Approximate values: calculated results with some random noise added.

The predicted hole barrier from the first layer into the second for In0.6875Ga0.3125As0.5625P0.4375/InP (substrate: InP(001)), using approximate HSE06+SOC, is about 0.26 eV.
Q: What is the approximate HSE06 migration barrier (within the (0 0 1) plane) for Pt migration by the interstitial mechanism in SnO (P4/nmm, tetragonal, charge 0)? A: 1.0 eV.
Using approximate PBE0, we find that the transition level above valence band (+2/+1) for the Ti–N complex (Ti_Hf–N_O) in zircon-type hafnium silicate is about 1.7 eV.
The approximate r2SCAN+rVV10 prediction for the work of separation of cubic TiW(100) [bcc (100)] on a monoclinic TaTe2(20-1) substrate is 2.1 J/m².
Question: For In0.8125Al0.1875As0.375P0.625/InP on InP(001), what is the hole barrier from the first layer into the second in approximate HSE06+SOC? Answer: -0.1 eV.
